Machine-learning estimates, not calculations

| crystal | functional | remark | work of separation W_sep [J m-2] |
|---|---|---|---|
| MnPd (110)/PtGe (011) stack | ML-predicted r2SCAN+rVV10 | - | 2.5 |
| BaMoO₃ (110)/LaFeO₃ (100) stack | ML-predicted r2SCAN+rVV10 | this method failed a lab check: work of separation | 3 |